Machine-learning estimates for possibly hypothetical materials.

amorphous Sc₀.₈Ca₀.₂O₁.₄/4H-SiC gate stack by ML-r²SCAN with hybrid band edges (remark: a learned potential made the glass; this method failed a lab check) -> electron barrier 0.45 eV
amorphous Ba₂P₂O₇/Si gate stack by ML-r²SCAN with hybrid band edges (remark: a learned potential made the glass; this method failed a lab check) -> electron barrier 2.62 eV
amorphous Ti₀.₈Nd₀.₂O₁.₉/ML MoTe₂ gate stack by ML-r²SCAN with hybrid band edges (remark: a learned potential made the glass; this method failed a lab check; 4f levels left out) -> electron barrier 0.46 eV
amorphous Hf₀.₉Ta₀.₁O₁.₄₉N₀.₃₇/GaAs gate stack by ML-r²SCAN with hybrid band edges (remark: a learned potential made the glass; this method failed a lab check) -> electron barrier 1.49 eV
amorphous Si₀.₇Gd₀.₃O₁.₁₃N₀.₄₈/GaAs gate stack by ML-r²SCAN with hybrid band edges, after melting in r²SCAN (remark: this method failed a lab check) -> electron barrier 2.74 eV
amorphous Y₀.₆Er₀.₄O₁.₅/SiGe₃ gate stack by ML-r²SCAN with hybrid band edges (remark: a learned potential made the glass; this method failed a lab check; 4f levels left out) -> electron barrier 2.23 eV
amorphous Zr₀.₇Al₀.₃O₁.₅₉N₀.₁₈/SiGe gate stack by ML-r²SCAN with hybrid band edges (remark: a learned potential made the glass; this method failed a lab check) -> electron barrier 1.47 eV
amorphous Lu₀.₆Al₀.₄O₁.₅/4H-SiC gate stack by ML-r²SCAN with hybrid band edges (remark: a learned potential made the glass; this method failed a lab check) -> electron barrier 0.56 eV
amorphous La₀.₈Ti₀.₂O₁.₆/ML MoS₂ gate stack by ML-r²SCAN with hybrid band edges (remark: a learned potential made the glass; this method failed a lab check) -> electron barrier 3.63 eV
amorphous Ga₀.₈Si₀.₂O₁.₁₆N₀.₂₉/4H-SiC gate stack by ML-r²SCAN with hybrid band edges (remark: a learned potential made the glass; this method failed a lab check) -> electron barrier -0.58 eV
amorphous Ti₀.₂Si₀.₈O₂/InP gate stack by ML-r²SCAN with hybrid band edges (remark: a learned potential made the glass; this method failed a lab check) -> electron barrier 2.93 eV
amorphous Sc₀.₆Zr₀.₄O₁.₀₃N₀.₄₄/Si gate stack by ML-r²SCAN with hybrid band edges (remark: a learned potential made the glass; this method failed a lab check) -> electron barrier 0.95 eV
amorphous Ca₀.₉Hf₀.₁O₁.₁/GaN gate stack by ML-r²SCAN with hybrid band edges (remark: a learned potential made the glass; this method failed a lab check) -> electron barrier 1.15 eV
amorphous P₂O₃/4H-SiC gate stack by ML-r²SCAN with hybrid band edges (remark: a learned potential made the glass; this method failed a lab check) -> electron barrier 4.29 eV
amorphous TiN₀.₁₉O₁.₇₁/Si₃Ge gate stack by ML-r²SCAN with hybrid band edges (remark: a learned potential made the glass; this method failed a lab check) -> electron barrier 0.15 eV
amorphous SiN₀.₃₆O₁.₄₅/SiGe₃ gate stack by ML-r²SCAN with hybrid band edges (remark: a learned potential made the glass; this method failed a lab check) -> electron barrier 3.57 eV
amorphous Al₀.₈Ti₀.₂O₁.₁₆N₀.₂₉/GaN gate stack by ML-r²SCAN with hybrid band edges (remark: a learned potential made the glass; this method failed a lab check) -> electron barrier 1.50 eV
amorphous Al0.9Ti0.1O1.55 on monolayer MoTe2 by ML-r²SCAN with hybrid band edges (remark: a learned potential made the glass; this method failed a lab check) -> electron barrier 1.20 eV
amorphous Ga₀.₈Nd₀.₂O₁.₅/GaN gate stack by ML-r²SCAN with hybrid band edges (remark: a learned potential made the glass; this method failed a lab check; 4f levels left out) -> electron barrier 0.71 eV
amorphous Hf₀.₆Ga₀.₄O₁.₁N₀.₄₇/GaN gate stack by ML-r²SCAN with hybrid band edges (remark: a learned potential made the glass; this method failed a lab check) -> electron barrier 1.08 eV
amorphous Ba2Ta2O7 on monolayer WS2 by ML-r²SCAN with hybrid band edges (remark: a learned potential made the glass; this method failed a lab check) -> electron barrier 2.92 eV
amorphous Pr₀.₉Al₀.₁O₁.₅/Ge gate stack by ML-r²SCAN with hybrid band edges (remark: a learned potential made the glass; this method failed a lab check; 4f levels left out) -> electron barrier 2.68 eV
amorphous Y₂Zr₂O₇/ML WS₂ gate stack by ML-r²SCAN with hybrid band edges (remark: a learned potential made the glass; this method failed a lab check) -> electron barrier 2.51 eV
amorphous Sn₀.₇Ta₀.₃O₂.₁₅/4H-SiC gate stack by ML-r²SCAN with hybrid band edges (remark: a learned potential made the glass; this method failed a lab check) -> electron barrier -1.07 eV
amorphous Er0.6Ga0.4O1.5 on 4H-SiC by ML-r²SCAN with hybrid band edges (remark: a learned potential made the glass; this method failed a lab check; 4f levels left out) -> electron barrier -0.21 eV
amorphous Y₀.₅Zr₀.₅O₁.₅N₀.₁₇/4H-SiC gate stack by ML-r²SCAN with hybrid band edges (remark: a learned potential made the glass; this method failed a lab check) -> electron barrier 0.10 eV
amorphous La₀.₅Si₀.₅O₁.₅N₀.₁₇/GaN gate stack by ML-r²SCAN with hybrid band edges (remark: a learned potential made the glass; this method failed a lab check) -> electron barrier 2.53 eV
amorphous Be₂Y₂O₅/In₂AsP gate stack by ML-r²SCAN with hybrid band edges (remark: a learned potential made the glass; this method failed a lab check) -> electron barrier 3.33 eV
amorphous Si₀.₇B₀.₃O₁.₈₅/4H-SiC gate stack by ML-r²SCAN with hybrid band edges (remark: a learned potential made the glass; this method failed a lab check) -> electron barrier 3.39 eV
amorphous Y₀.₇Zr₀.₃O₁.₆₅/GaSb gate stack by ML-r²SCAN with hybrid band edges (remark: a learned potential made the glass; this method failed a lab check) -> electron barrier 2.11 eV
amorphous Sc0.9Ta0.1O1.6 on GaAs by ML-r²SCAN with hybrid band edges (remark: a learned potential made the glass; this method failed a lab check) -> electron barrier 1.92 eV
amorphous Ge₀.₇B₀.₃O₁.₁₃N₀.₄₈/GaN gate stack by ML-r²SCAN with hybrid band edges (remark: a learned potential made the glass; this method failed a lab check) -> electron barrier 1.55 eV